Properties predicted by machine learning for materials that may not exist (not first-principles results)

We ran ML-r²SCAN+rVV10 on P4/mmm Ba2Nb5O9(001) on I4/mmm Ba2ZrO4(001) (remark: this method failed a lab check) and found that its W$_{sep}$ is 2.28 J/m^2.
When LiMg$_{2}$Al$_{2}$PTe$_{4}$ (P2$_{1}$/c) is calculated with ML-r2SCAN, the incompressibility is 34.7 GPa.
When ZnMoAlGe$_{3}$ (221) (C2) is calculated with ML-r2SCAN, the surface energy γ is 1.22 J/m^2.
When Zr$_{2}$PdGa$_{3}$ (Cm) is calculated with ML-r2SCAN, the incompressibility is 131 GPa.
We ran ML-r2SCAN on Cs$_{2}$BaN$_{6}$ (I4$_{1}$/a) and found that its shear elastic modulus is 11.4 GPa.
When the Er–Si exchange defect in Er$_{2}$AlZnSi (P$\bar{4}$m2) (charge: 0) is calculated with ML-r2SCAN, the antisite pair formation energy (nearby sites) is 3.53 eV.
When H in an interstitial position in boron nitride (P6$_{3}$mc) is calculated with ML-r²SCAN with HSE06 band edges (remark: further charges may be stable), the ε(+/0) − E$_{v}$ is 3.69 eV.
We ran ML-r²SCAN+rVV10 on amorphous Si95Ca5 oxynitride with 6% N (remark: a learned potential made the glass) and found that its tensile modulus is 77 GPa.
When La$_{2}$Sn$_{5}$Ge$_{5}$Pt$_{3}$Au$_{3}$ (P3m1) is calculated with ML-r2SCAN, the formation enthalpy is -0.50 eV per atom.
When Hg$_{5}$OS$_{4}$ (P2$_{1}$) is calculated with ML-HSE06, the formation enthalpy is -0.19 eV per atom.
We ran ML-r2SCAN on BaCaGe$_{2}$O$_{6}$ (C2/c) and found that its effective mass (holes) is 4.1 m_0.
We ran ML-r2SCAN on Nb$_{3}$C$_{2}$Sb (P6$_{3}$/mmc) and found that its formation enthalpy is -0.49 eV per atom.
We ran ML-r²SCAN with hybrid band edges on the a-Nb$_{0.6}$Sc$_{0.4}$O$_{1.8}$N$_{0.2}$/4H-SiC heterojunction (remark: a learned potential made the glass; this method failed a lab check) and found that its conduction-band offset (Nb$_{0.6}$Sc$_{0.4}$O$_{1.8}$N$_{0.2}$ minus 4H-SiC) is -0.39 eV.
When amorphous La67Se33 oxynitride with 37% N is calculated with ML-r2SCAN (remark: a learned potential made the glass), the E$_{form}$ is -2.31 eV per atom.
When crystalline NbW on a-ZrO$_{2}$ is calculated with ML-r2SCAN (remark: a learned potential made the glass; this method failed a lab check), the effective work function of the metal on the dielectric is 3.79 eV.
When BeZnSe$_{2}$ (112) (P$\bar{4}$m2) is calculated with ML-r2SCAN, the ionization energy is 6.11 eV.
When interstitial N in CoAs3 (Im-3) is calculated with an ML model of the study of a defect (r²SCAN, against HSE06's band edges) (remark: further charges may be stable), the defect formation energy (DFE) with E$_{F}$ at the center of the band gap, under defect-favoring growth conditions is 3.30 eV.
When Th$_{4}$Co$_{3}$Rh$_{9}$C$_{2}$ (102) (P4/mmm) is calculated with ML-r2SCAN, the vacuum work function is 3.72 eV.
We ran an ML model of the study of adsorption in HSE06+D4 (starting from r²SCAN's structures) on GaHfSe$_{3}$ (20$\bar{1}$) (C2/m) and found that its COOH adsorption energy (HSE06+D4) is 0.15 eV.
We ran ML-r²SCAN+rVV10 with HSE06 band edges on CuBS$_{2}$(101) [I$\bar{4}$2d] on top of YScO$_{3}$(100) [Pnma] and found that its valence-band offset (CuBS$_{2}$ minus YScO$_{3}$) is 2.44 eV.
We ran ML-HSE06 on GeTa3S6 (P63/mcm) and found that its estimated E$_{gap}$ is 0.00 eV.
When Sr$_{3}$As$_{2}$P (P$\bar{6}$2m) is calculated with ML-r²SCAN+rVV10, the m$_{e}$* is 0.251 m_0.
When a Cr substitutional on Ag in silver aluminate (P6$_{3}$/mmc) is calculated with ML-HSE06 (remark: further charges may be stable), the ε(+/0) − E$_{v}$ is 1.50 eV.
When Cd$_{2}$TeS (11$\bar{2}$0) (R3m) is calculated with ML-r2SCAN, the ionization energy is 5.61 eV.
We ran ML-r2SCAN on Ba$_{3}$P$_{4}$ (Fdd2) and found that its effective mass (holes) is 1.68 m_0.
When Ga on Ge's site in Na2GeO3 (Cmc21) (in the growth that favours it most) is calculated with ML-r²SCAN with HSE06 band edges (remark: further charges may be stable), the E$_{form}$ (E$_{F}$ at midgap) is 0.80 eV.
When a neutral Sn vacancy in Sn3Rh7Mg2 (R-3m) (Sn-rich) is calculated with ML-r2SCAN, the formation enthalpy is 2.80 eV.
When Au$_{3}$InSn$_{2}$ (103) (I4/mmm) is calculated with ML-r2SCAN, the O adsorption energy (r2SCAN) is 0.67 eV.
We ran ML-r2SCAN on a-B$_{67}$Co$_{24}$Pb$_{9}$ (remark: a learned potential made the glass) and found that its mass density is 6.94 g/cc.
We ran ML-r²SCAN+rVV10 on a-Te$_{64}$Sb$_{18}$Se$_{18}$ (remark: a learned potential made the glass) and found that its mass density is 5.67 g/cc.
We ran ML-r2SCAN on Sc$_{6}$GaP$_{2}$Se$_{3}$ (C2/m) and found that its shear elastic modulus is 57 GPa.
We ran ML-HSE06 on a learned potential's paths on Li migration by the interstitial mechanism in LiGa(SO4)2 (C2/m) (charge: 2, path: the easiest) and found that its migration barrier is 0.55 eV.